Estimates for ideal, clean interfaces

| Crystal | Method | Remark | Work of separation [J/m²] |
|---|---|---|---|
| Fm-3m NbC(100) on Fm-3m PtIn2(111) | ML-estimated r2SCAN+rVV10 | - | 1.39 |
| Ge2As2Te5(0001) with a Ba2ZnSb2(011) overlayer | ML-estimated r2SCAN+rVV10 | - | 0.54 |
| polar orthorhombic ZrO2(110) with an YZn(110) overlayer | ML-estimated r2SCAN+rVV10 | this method failed a lab check: work of separation | 2.75 |
| Cr(110) in contact with scheelite-type LiYF4(112) | ML-estimated r2SCAN+rVV10 | this method failed a lab check: a work of adhesion's change between two substrates | 0.83 |